{"formula": "Sr2RhTaO6", "sg": "I4/m", "case": "W on Ta's site, in the growth that favours it most", "xc": "ML-r²SCAN with HSE06 band edges", "remark": "further charges may be stable", "midgap formation energy [eV]": 0.69}
{"formula": "amorphous Hf78W22 oxynitride with 5% N", "xc": "ML-r²SCAN with HSE06's shift", "remark": "a learned potential made the glass; this method failed a lab check", "estimated optical band gap E_g from the Tauc plot [eV]": 3.89}
{"formula": "glassy Si72Ni28 (2.694 g/cc)", "xc": "ML-r²SCAN+rVV10", "remark": "a learned potential made the glass", "formation energy relative to the pure elements [eV/atom]": 0.06}
{"formula": "barium tetratitanate", "sg": "Pmmn", "case": "F dopant on an O site", "xc": "ML-r²SCAN with HSE06 band edges", "remark": "further charges may be stable", "(+/0) donor level above the valence band [eV]": 3.81}
{"formula": "SrCa2Mg2In2", "sg": "R-3m", "xc": "ML-r2SCAN meta-GGA", "bulk modulus B_0 [GPa]": 30.6}
{"formula": "Ba3Ga2O6", "sg": "Cmc21", "case": "(100) slab", "xc": "ML-r2SCAN meta-GGA", "surface energy [J m-2]": 0.67}
{"formula": "K4Rb2BaMg2F12", "sg": "Pm", "xc": "ML-HSE06 hybrid DFT", "estimated E_g [eV]": 8.27}
{"formula": "Hg impurity in Mo at T = 550 K", "xc": "ML-r2SCAN meta-GGA", "ΔG_seg (bulk → GB) [eV]": -1.29}
{"formula": "NaCuZr2F11", "sg": "C2/m", "xc": "ML-HSE06 hybrid DFT", "high-frequency dielectric constant": 2.19}
{"formula": "AgCoMo2O8", "sg": "P-1", "xc": "ML-r²SCAN+rVV10", "estimated E_g [eV]": 0.89}
{"formula": "PtSi3O8", "sg": "Immm", "case": "N dopant on an O site", "xc": "ML-HSE06 hybrid DFT", "remark": "further charges may be stable", "(0/-) acceptor level above the valence band [eV]": 2.06}
{"formula": "Sr6CuZn", "sg": "Amm2", "xc": "ML-r2SCAN meta-GGA", "estimated E_g [eV]": 0.00}
{"formula": "K0.5Ag0.5TaO3/K0.5Na0.5Ta0.25Nb0.75O3, coherently strained to (001)-oriented KNbO3", "xc": "an ML model of a dielectric-dependent hybrid with spin–orbit coupling", "remark": "this method failed a lab check", "valence band step from K0.5Na0.5Ta0.25Nb0.75O3 to K0.5Ag0.5TaO3 [eV]": 0.09}
{"formula": "glassy 55.4TiO2–23.9MgO–8.7B2O3–12SiO2 (mol%)", "xc": "ML-r2SCAN meta-GGA", "remark": "a learned potential made the glass", "static dielectric constant": 15.4}
{"formula": "LuGa3O6", "sg": "R-3m", "xc": "ML-r2SCAN meta-GGA", "estimated E_g [eV]": 2.91}
{"formula": "Mo2ZnGa7", "sg": "R-3m", "xc": "ML-r2SCAN meta-GGA", "shear elastic modulus [GPa]": 62}
{"formula": "ordered W0.5Mo0.5S2", "sg": "P-6m2", "case": "H at an interstitial site", "xc": "ML-r²SCAN+rVV10 with HSE06 band edges", "remark": "further charges may be stable", "(+/0) donor level above the valence band [eV]": 0.94}
{"formula": "VOs3RuB7", "sg": "P63mc", "xc": "ML-r2SCAN meta-GGA", "resistivity ρ at 300 K [uOhm cm]": 15.0}
{"formula": "NiAl(110)/fluorite-structured PbF2(110)", "xc": "ML-r²SCAN+rVV10", "remark": "this method failed a lab check", "separation work [J m-2]": 0.74}
{"formula": "AlSiS2", "sg": "P2/m", "xc": "ML-r²SCAN+rVV10", "bulk modulus B_0 [GPa]": 32.6}
{"formula": "Li2CdBr4", "sg": "Cmmm", "xc": "ML-r²SCAN+rVV10", "estimated E_g [eV]": 3.86}
{"formula": "Ag2CdGeS4", "sg": "Pna21", "case": "(100) slab", "xc": "ML-r2SCAN meta-GGA", "ionization potential [eV]": 5.98}
{"formula": "MgLaAgTe3", "sg": "P21/m", "xc": "ML-r²SCAN+rVV10", "effective mass of electrons [m_e]": 0.45}
{"formula": "interface between amorphous Y0.7Mg0.3O1.35 and 1L-MoSe2", "xc": "ML-r²SCAN with hybrid band edges", "remark": "a learned potential made the glass; this method failed a lab check", "conduction-edge offset (Y0.7Mg0.3O1.35 minus MoSe2) [eV]": 3.00}